Ba2NiN2 (No. 139); ML-GW (G₀W₀@r2SCAN); estimated VBM–CBM gap 1.5 eV